# Neural-network predictions for real and hypothetical materials (not calculations)

RhMn2Pt3 [P4/mmm]
functional: ML-DFT (r2SCAN)
estimated band gap: 0.0 eV